Calculated results with some random noise added

approximate HSE06 run on alpha-Al2O3, C_Al-Ti_Al complex (remark: C_Al–Ti_Al(-1) has rearranged away from the named sites) finished: binding energy associated with C_Al(-1) + Ti_Al(0) → C_Al–Ti_Al(-1) = 1.21 eV